compound; space group; case; theory; remark; result
Imm2 Cu2GeTe3(121) on R-3m LaCuO2(01-12); -; -; ML-r²SCAN+rVV10 with HSE06 band edges; this method failed a lab check; n-type SBH 1.91 eV
V2Ir3Al; P4/mmm; (100) surface plane; ML-r²SCAN; -; surface energy 2.87 J m⁻²
AgSbO3/BaTiO3 heterostructure, (001) orientation, at the in-plane lattice constant of KTa0.25Nb0.75O3; -; -; an ML model of a dielectric-dependent hybrid with spin–orbit coupling; this method failed a lab check; band offset CBM(BaTiO3) − CBM(AgSbO3) 1.90 eV
PbHfO3/LaAl0.75Y0.25O3 heterostructure, (001) orientation, at the in-plane lattice constant of BaHf0.25Ti0.75O3; -; -; an ML model of a dielectric-dependent hybrid with spin–orbit coupling; this method failed a lab check; band offset CBM(LaAl0.75Y0.25O3) − CBM(PbHfO3) 2.26 eV
amorphous As14Ge7Se79; -; -; ML-r²SCAN+rVV10; a learned potential made the glass; density ρ 4.26 g/cm^3
amorphous As16Ge10Se42S32; -; -; ML-r²SCAN+D3; a learned potential made the glass; per-atom formation energy -0.06 eV/atom
weberite-type Y3TaO7; C2221; tungsten replacing tantalum; ML-r²SCAN with HSE06 band edges; further charges may be stable; ε(0/1-) − Ev 3.98 eV
Rb3Cr2O6F3; P63/mmc; -; ML-r²SCAN; -; electronic part of the relative permittivity (εel) 2.54
As2O5; Pnna; palladium interstitial defect; an ML model of the study of a defect (r²SCAN, against HSE06's band edges); further charges may be stable; formation energy of the defect with the Fermi level at mid-gap, under growth conditions that favour it 1.37 eV
Lu3Ge4; Cmcm; (113) surface plane; ML-r²SCAN; -; workfunction 3.94 eV
C5H6OS2; P21/c; -; ML-r²SCAN; -; electronic part of the relative permittivity (εel) 3.13
BaTc2Co2N; I4/mmm; -; ML-r²SCAN; -; G 53 GPa
Pd(111) on Ta3N5(011) (pseudobrookite structure); -; -; ML-r²SCAN+rVV10 with HSE06 band edges; -; n-type SBH 0.52 eV
Fd-3m LuRh2(110) on Fdd2 Ba3P4(110); -; -; ML-r²SCAN+rVV10 with HSE06 band edges; this method failed a lab check; n-type SBH 0.33 eV
amorphous Sn81Bi19 oxide; -; -; ML-r²SCAN+rVV10; a learned potential made the glass; Young's modulus 107 GPa
Sr4In8HIr2F; R3m; -; ML-r²SCAN; -; ΔHf -0.77 eV/atom